Estimated by a model fitted to DFT

cubic Y2O3 in Ia-3, Cl dopant on an O site complexed with a Lu dopant on an Y site by ML-predicted HSE → association energy for (Cl(O)-Lu(Y)) (q = -1) formed from Cl(O) (q = -1) + Lu(Y) (q = 0) (energy released on pairing) 0.36 eV